Properties predicted by machine learning for possibly hypothetical materials (not first-principles results):

ZnNi₂Ba in Pmma, orthorhombic by ML-r2SCAN meta-GGA → reflectivity at 650 nm 53.8 %
SrTiIr2Zn in I-4m2 by ML-r2SCAN meta-GGA → density of states at the Fermi level with spin-orbit coupling 0.459 per eV per atom
PdNi₁₅Mn₄ in C2/m, monoclinic by ML-r2SCAN meta-GGA → hyperbolic bandwidth 0.000 eV
Cu₃TmSi₄O₁₂ in Im-3, cubic by ML-r2SCAN+U → elastic stiffness C44 138.7 GPa
V₂Mg₂O₇ in Fdd2, orthorhombic, at 300 K by ML-r2SCAN meta-GGA → median free path of the heat carriers 2.37 nm
AlW₃Zr₂ in P6₃/mmc, hexagonal by ML-r2SCAN meta-GGA → imaginary part of the interband dielectric function at 0.75 eV 56
Rh₁₂Gd in Imm2, orthorhombic by ML-r2SCAN meta-GGA → bare Drude plasma energy 4.70 eV
NbCsPS₆ in P2₁/c, monoclinic by ML-r2SCAN+rVV10 → energy difference between the first and second conduction bands 0.00 eV
Pd₅Mn₄ in Immm, orthorhombic by ML-r2SCAN meta-GGA → K/G 2.26
Bi4Ti3O12 in R-3 by ML-r2SCAN meta-GGA → vibrational Helmholtz free energy at 50 K 56.8 meV per atom
ZnIrGd₁₄ in Amm2, orthorhombic by ML-r2SCAN meta-GGA → cohesive energy 4.21 eV/atom
F3NbFe4 in P4/mmm by ML-r2SCAN meta-GGA → K/G 2.83